These calculated values have been blurred a little, so none is exact

approximate HSE06 predicts that W_int [+3] in rutile SnO2 (unpaired electrons: 1) (remark: r2SCAN's barrier changed by +0.36 eV from the smaller supercell to the larger, so it may not be converged in the cell's size; In r2SCAN, at the lowest form, a mostly filled level lies 0.40 eV above the host's conduction edge, so with that method's gap the defect may not hold this charge there) has a rate-limiting migration barrier (within the (0 0 1) plane) of 1.84 eV. approximate r2SCAN predicts that N_C + V_C complex in rock-salt TiC has a migration barrier (in all three dimensions) of 3.74 eV. approximate r2SCAN predicts that S(i) in charge state 0 in CdTe [F-43m] (zinc-blende) (remark: The final single points moved r2SCAN's barrier by +0.14 eV, so it depends on the k-points, or on which electronic state a run finds) has a migration energy (in all three dimensions) of 0.03 eV. approximate HSE06 predicts that Mg at a site normally held by Zn as a nearest neighbour of the O vacancy in zincite (ZnO) has a binding energy for Mg_Zn(0) + v_O(0) → Mg_Zn–v_O(0) of -0.33 eV. approximate HSE06 gives the H_i-O_i pair in silicon a binding energy (positive if they attract) (H_i(-1) + O_i(0) → H_i–O_i(-1)) of 0.34 eV. approximate r2SCAN gives interstitial N in charge state -3 in YOF (rhombohedral) (remark: In r2SCAN a form with the displaced host atom further from the guest, or the host further rearranged, lies up to 0.5 eV below the lowest compact form; In r2SCAN the search met a form with two or more host atoms on other elements' sites, 1.3 eV under the path's top) a hopping barrier for long-range diffusion (within the (0 0 1) plane) of 1.48 eV. approximate HSE06 gives a vacancy left by a missing O atom and B occupying one Si site side by side in HfSiO4 [I41/amd] a binding energy with the Fermi level at mid-gap of 2.47 eV. approximate HSE06 gives the 1NN complex of a vacant Hf site with W substituting for Hf in m-HfO2 (remark: the host may rearrange around W_Hf–v_Hf(+1); W_Hf–v_Hf can rearrange into a lower defect; the host may rearrange around v_Hf(-1)) a binding energy for W_Hf(+2) + v_Hf(-1) → W_Hf–v_Hf(+1) of 0.81 eV. approximate HSE06 gives a complex of a N_O substitution and substitutional Zr on the Si sublattice in α-quartz SiO2 [P3221] a charge-neutral pair binding energy of -0.42 eV. approximate HSE06 gives boron migration by the vacancy mechanism in Ge [Fd-3m] (diamond-cubic, on Ge's site, paired with a vacancy of Ge, charge -1) (remark: At the lowest form or the saddle a carrier is only weakly bound, and spreads over much of the supercell) an activation energy for migration (in all three dimensions) of 2.48 eV. approximate HSE06 predicts that the Mg_Al-V_Al complex in theta-Al2O3 (remark: Mg_Al–v_Al(+2) can rearrange into a lower defect; the host may rearrange around Mg_Al–v_Al(+2); Mg_Al–v_Al can rearrange into a lower defect; the host may rearrange around v_Al(+1)) has a binding energy (positive if they attract) (Mg_Al(+1) + v_Al(+1) → Mg_Al–v_Al(+2)) of 0.5 eV. approximate HSE06 gives a complex of Mg on the Si site and Sc replacing a Si atom in 4H-SiC [P63mc] an energy of the 0/-1 transition above the valence band top of 0.48 eV. approximate HSE06 predicts that gallium on the hafnium site paired with lanthanum in place of one zirconium atom in Hf0.5Zr0.5O2 in hafnia's polar orthorhombic form, with Hf and Zr in alternate (001) planes (remark: the host may rearrange around Ga_Hf–La_Zr(0)) has a transition level for 0/-2 relative to the VBM of 1.41 eV. approximate HSE06 gives a H interstitial next to an extra, interstitial H atom in hexagonal La2O3 [P-3m1] a transition level for +2/0 relative to the VBM of 2.84 eV. approximate r2SCAN predicts that Hf atom at an interstitial site with charge +2 in YF3 [Pnma] (orthorhombic) (remark: At the highest saddle the closed shell isn't the lowest electronic state) has a migration enthalpy (along [0 1 0]) of 1.17 eV. approximate HSE06 gives a Si_Sc substitution next to substitutional silicon on the scandium sublattice in bixbyite Sc2O3 (remark: the host may rearrange around Si_Sc–Si_Sc(+4)) a thermodynamic charge transition level (+4/+3) from the valence band of 0.6 eV. approximate HSE06 predicts that Li on Zn's site next to a vacancy of In in InGaZnO4 [P2/m] (an ordered alloy) (remark: Li_Zn–v_In(0) can rearrange into a lower defect; the host may rearrange around Li_Zn–v_In(0); the host may rearrange around Li_Zn–v_In(-1); Li_Zn–v_In can rearrange into a lower defect) has a 0/-1 level, VBM-referenced of 0.94 eV. approximate HSE06 gives a complex of the C vacancy and a missing C atom in cubic diamond (C) a 0/-1 thermodynamic level below the CBM of 3.11 eV. approximate r2SCAN gives K atom at an interstitial site in charge state +1 in Ga2O3 (β-phase) a migration energy (along [0 1 0]) of 0.67 eV. approximate HSE06 gives Ti replacing a Zr atom next to an extra, interstitial O atom in monoclinic ZrO2 [P21/c] a 0/-2 thermodynamic level (from VBM) of 2.39 eV. approximate HSE06 gives a missing Ca atom paired with a vacancy on the F site in fluorite CaF2 an association energy for v_Ca(-2) + v_F(+1) → v_Ca–v_F(-1) of 1.4 eV. approximate HSE06 gives P substituting for Si paired with the Si vacancy in SiGe, ordered as zinc blende (the real alloy is random) (remark: P_Si–v_Si(+1) can rearrange into a lower defect; P_Si–v_Si can rearrange into a lower defect; at or just beyond a band edge in HSE06) a ε(+2/+1) measured down from the conduction band edge of 1.32 eV. approximate HSE06 predicts that a nearest-neighbor pair of S on the N site and C in place of one B atom in zinc-blende BN (remark: C_B–S_N(0) can rearrange into a lower defect; C_B–S_N(-2) can rearrange into a lower defect; C_B–S_N(-2) has rearranged away from the named sites; C_B–S_N can rearrange into a lower defect) has a thermodynamic charge transition level (0/-2) from the valence band of 5.86 eV. approximate HSE06 gives the La_Sr-Mg_Ti pair in antiferrodistortive SrTiO3 (remark: sensitive to the host's soft mode; the perfect host can distort, which the reference lacks; the host may rearrange around La_Sr–Mg_Ti(+1)) a transition level for +1/-1 relative to the VBM of 0.52 eV. approximate HSE06 gives the nearest-neighbour configuration of the Ti-on-Mg substitution and Li occupying one Mg site in rock-salt MgO a ε(0/-1) above the valence band maximum of 5.18 eV. approximate HSE06 predicts that S on N's site next to a vacancy of Ga in wurtzite GaN (remark: S_N–v_Ga can rearrange into a lower defect) has an energy gain upon S_N(+1) + v_Ga(-3) → S_N–v_Ga(-2) of 3.21 eV. approximate HSE06 predicts that Cu on Ga's site next to interstitial H in zinc-blende GaAs [F-43m] has an equilibrium binding energy at the conduction band's bottom of 0.36 eV. approximate HSE06 gives the +1 state of the interstitial Al atom in bulk 2H-WSe2 a hopping barrier for long-range diffusion (within the (0 0 1) plane) of 0.85 eV. approximate HSE06 predicts that the Si_As-H_i complex in cubic BAs [F-43m] has a complex binding energy for total charge 0 of 1.74 eV. approximate r2SCAN predicts that F_O–V_O pair in charge state +1 in In2O3 [Ia-3] (bixbyite) (remark: r2SCAN's barrier changed by -0.48 eV from the smaller supercell to the larger, so it may not be converged in the cell's size; The final single points moved r2SCAN's barrier by +0.17 eV, so it depends on the k-points, or on which electronic state a run finds; At the lowest form or the saddle a carrier is only weakly bound, and spreads over much of the supercell) has a migration enthalpy (in all three dimensions) of 1.26 eV. approximate HSE06 gives the V_O defect in the first coordination shell of a single Ca atom replacing La in rhombohedral LaAlO3 [R-3c] a binding energy of the neutral pair of 3.26 eV. approximate HSE06 gives calcium on the aluminum site paired with lithium substituting for aluminum in wurtzite AlN [P63mc] a charge-conserving binding energy for Ca_Al(0) + Li_Al(0) → Ca_Al–Li_Al(0) of 0.78 eV.